# ML estimates for real and hypothetical materials (not calculations)

| formula | symmetry | method | static ε_r |
|---|---|---|---|
| NaErP2S6 | P-1 | ML-r2SCAN and r2SCAN+rVV10 | 10 |
| BaSr3W4O4N8 | P1 | ML-r²SCAN | 35 |
| CdIn2GeB2O9 | P212121 | ML-r²SCAN | 11 |
| LaTm3S6 | P-1 | ML-r2SCAN+U and HSE06 | 15 |